These calculated values have been blurred a little, so none is exact.

In the case of a defect pair of Ti substituting for Ga and S substituting for O (TiGa–SO) in β-Ga2O3 (C2/m, monoclinic), the lowest energy found relative to the nearest pair (charge +1, 3.65 Å apart) from approximate DFT-r2SCAN is -0.1 eV.
If you need the top of the highest hop in which the guest moves for the Ti–vacancy pair moving on the Ga sublattice in zinc blende GaP (q=-2), approximate DFT-HSE06 gives 1.24 eV.
Approximate DFT-HSE06 binding energy (positive if they attract) (between neutral defects) for Hf on Zr's site next to Y on Zr's site in monoclinic ZrO2 (P21/c): 0.86 eV.
Entry for Sb migration by the interstitial mechanism in Y2O3 (Ia-3, bixbyite, charge -1): approximate DFT-r2SCAN migration barrier (in all three dimensions) = about 1.7 eV.
The binding energy (positive if they attract) (C_O(-2) + Ca_Hf(-2) → C_O–Ca_Hf(-4)) that approximate PBE0 assigns to a defect pair of Ca substituting for Hf and C substituting for O (CaHf–CO) in m-HfO2 is -1.5 eV.
Property: hole barrier from the first layer into the second; system: Si0.09375Ge0.90625/Si on Si0.46875Ge0.53125(110); approximate HSE06 with spin–orbit coupling value: 0.9 eV.
Q: What is the approximate DFT-r2SCAN energy relative to the main interface site (in place of As, in the third atomic layer of GaAs) for substitutional N on the As site at the AlAs/GaAs(001) interface (1.56×10¹⁴ cm⁻²)? A: 1.25 eV.
Density functional theory with approximate r2SCAN+rVV10 puts the work of separation for tetragonal MoSi2(001) on trirutile Bi2MgO6(100) (remark: this method failed a lab check: work of separation) at 3.7 J/m².
According to approximate PBE0, the binding energy (positive if they attract) (Al_Hf(-1) + In_Hf(-1) → Al_Hf–In_Hf(-2)) for a defect pair of In substituting for Hf and Al substituting for Hf (InHf–AlHf) in m-HfO2 equals about 0.28 eV.
The approximate DFT-HSE06 value of the binding energy (positive if they attract) (C_O(+6) + Ta_Hf(+1) → C_O–Ta_Hf(+7)) for a defect pair of Ta substituting for Hf and C substituting for O (TaHf–CO) in baddeleyite-type HfO2 (remark: C_O–Ta_Hf(+7) may not be converged; the host may rearrange around C_O(+6); C_O(+6) may not be converged) is -2.0 eV.
Note that the approximate DFT-r2SCAN transition level above valence band (+1/0) for Mn on Ga's site next to Si on Ga's site in wurtzite GaN (P63mc) is 1.15 eV.
The predicted segregation energy at the deepest site for B in the Ta matrix (T = 550 K), using approximate DFT-r2SCAN, is about -3.16 eV.
Within approximate DFT-r2SCAN, the lowest energy found relative to the nearest pair (charge +1, 5.06 Å apart) for a defect pair of Mo substituting for W and Cl substituting for S (MoW–ClS) in tungstenite (WS2) (P63/mmc, hexagonal) comes to 0.07 eV.
